Machine-learning estimates for real and hypothetical materials:

At the ML-r2SCAN level, the largely disordered La3Cu/SiO2 interface (remark: a learned potential made the glass) shows an unrelaxed work of separation of 3.34 J m-2.
According to ML-r2SCAN, the IrSi/HfO2 interface, with 7 O/nm² at the interface (remark: a learned potential made the glass) has an unrelaxed work of separation of 3.30 J m-2.
According to ML-r2SCAN, the Be3Co/HfO2 interface (remark: a learned potential made the glass) has an unrelaxed work of separation of 3.38 J m-2.
According to ML-r2SCAN, InPt on amorphous HfO2 (remark: a learned potential made the glass) has an unrelaxed work of separation of 0.90 J m-2.
At the ML-r2SCAN level, the crystalline MoScN2/Al2O3 interface, with 4.5 O/nm² at the interface (remark: a learned potential made the glass) shows an unrelaxed work of separation of 3.75 J m-2.
According to ML-r2SCAN, Cd3Ta on amorphous HfSiO4 (remark: a learned potential made the glass) has an unrelaxed work of separation of 0.45 J m-2.
According to ML-r2SCAN, the Ta3Co/ZrO2 interface (remark: a learned potential made the glass) has an unrelaxed work of separation of 3.64 J m-2.
At the ML-r2SCAN level, Si3Ru on amorphous SiO2 (remark: a learned potential made the glass) shows an unrelaxed work of separation of 0.56 J m-2.
At the ML-r2SCAN level, the Bi3Y/HfO2 interface (remark: a learned potential made the glass) shows an unrelaxed work of separation of 1.40 J m-2.
At the ML-r2SCAN level, the VSi/HfO2 interface (remark: a learned potential made the glass) shows an unrelaxed work of separation of 1.66 J m-2.
According to ML-r2SCAN, crystalline BaTa on amorphous ZrO2 (remark: a learned potential made the glass) has an unrelaxed work of separation of 3.07 J m-2.
At the ML-r2SCAN level, the InW/ZrO2 interface, with 7 O/nm² at the interface (remark: a learned potential made the glass) shows an unrelaxed work of separation of 2.30 J m-2.
At the ML-r2SCAN level, the Ir3Mo/HfO2 interface (remark: a learned potential made the glass) shows an unrelaxed work of separation of 2.35 J m-2.
At the ML-r2SCAN level, crystalline Al3Ta on amorphous ZrO2 (remark: a learned potential made the glass) shows an unrelaxed work of separation of 2.33 J m-2.
According to ML-r2SCAN, the crystalline MoVN2/HfO2 interface (remark: a learned potential made the glass) has an unrelaxed work of separation of 1.96 J m-2.
At the ML-r2SCAN level, the Ca3V/HfSiO4 interface (remark: a learned potential made the glass) shows an unrelaxed work of separation of 2.84 J m-2.